Machine-learning estimates, not calculations

ML-predicted r2SCAN+rVV10 predicts that P-421c Pd4S(100) on Pm-3m PrB6(111) has an interface separation energy of 3.14 J/m2.
ML-predicted r2SCAN+rVV10 predicts that polar orthorhombic ZrO2 (210) on top of CuAlS2 (101) has an interface separation energy of 1.52 J/m2.
ML-predicted r2SCAN+rVV10 predicts that TaSe3 (001) on top of TaGe2 (10-10) has an interface separation energy of 1.53 J/m2.
ML-predicted r2SCAN+rVV10 predicts that Pnnm Zr2Se(110) on Pm-3m PdCu3(110) has an interface separation energy of 3.56 J/m2.
ML-predicted r2SCAN+rVV10 predicts that P63/mmc Co(0001) on F-43m ZnS(111)B (remark: this method failed a lab check: work of separation) has an interface separation energy of 2.09 J/m2.
ML-predicted r2SCAN+rVV10 gives Pm-3m ScAl3(100) on R-3m Ba3V2O8(0001) (remark: this method failed a lab check: work of separation) an interface separation energy of 0.55 J/m2.
ML-predicted r2SCAN+rVV10 predicts that LaSn3 (110) on top of IrO2 (100) has an interface separation energy of 3.05 J/m2.
ML-predicted r2SCAN+rVV10 predicts that In (110) on top of LaCuO3 (01-12) has an interface separation energy of 3.41 J/m2.
ML-predicted r2SCAN+rVV10 predicts that IrO2 (100) on top of SrAgP (0001) (remark: this method failed a lab check: work of separation) has an interface separation energy of 1.91 J/m2.
ML-predicted r2SCAN+rVV10 gives Pa-3 RuTe2(110) on P42/mnm MgF2(110) an interface separation energy of 0.38 J/m2.
ML-predicted r2SCAN+rVV10 gives the Pt3Sn (111)–LaGaO3 (100) (orthorhombic perovskite type) interface (remark: this method failed a lab check: a work of adhesion's change between two substrates) a work of interfacial separation per unit area of 1.21 J/m2.
ML-predicted r2SCAN+rVV10 predicts that Cu (110) on top of Pd2Ge (10-10) has an interface separation energy of 3.16 J/m2.
ML-predicted r2SCAN+rVV10 predicts that the Ru (0001)–RhSi (001) (FeSi type) interface (remark: this method has passed no lab check, and failed one on pairs that react) has a work of interfacial separation per unit area of 4.17 J/m2.
ML-predicted r2SCAN+rVV10 predicts that β-Co (111) on top of WSi2 (001) has an interface separation energy of 4.09 J/m2.
ML-predicted r2SCAN+rVV10 predicts that NiAs (10-10) on top of ZnSnF6 (01-12) (remark: this method failed a lab check: work of separation) has an interface separation energy of 0.33 J/m2.
ML-predicted r2SCAN+rVV10 predicts that Ba2TiO4 (010) on top of Ag2SeO4 (001) has an interface separation energy of 0.89 J/m2.
ML-predicted r2SCAN+rVV10 predicts that TbMg (100) on top of Mn2Au (001) has an interface separation energy of 2.88 J/m2.
ML-predicted r2SCAN+rVV10 gives SnWO4 (010) on top of LiF (100) an interface separation energy of 0.18 J/m2.
ML-predicted r2SCAN+rVV10 predicts that R-3m PdCoO2(0001) on C2/m TiO(001) has an interface separation energy of 4.53 J/m2.
ML-predicted r2SCAN+rVV10 gives Pnma Nb2C(100) on Pm-3n Cr3Si(100) an interface separation energy of 4.9 J/m2.
ML-predicted r2SCAN+rVV10 gives monoclinic HfZrO4 (102) [ferroelectric hafnia (210)] on top of SnSe (100) (Pnma) an interface separation energy of 0.66 J/m2.
ML-predicted r2SCAN+rVV10 gives NiAs (10-10) on top of GaAsO4 (01-12) (remark: this method failed a lab check: work of separation) an interface separation energy of 0.65 J/m2.
ML-predicted r2SCAN+rVV10 gives TaB2 (10-11) on top of ScGe2 (010) an interface separation energy of 2.27 J/m2.
ML-predicted r2SCAN+rVV10 gives TiSi2 (001) (Fddd) on top of MoP (10-11) an interface separation energy of 4.02 J/m2.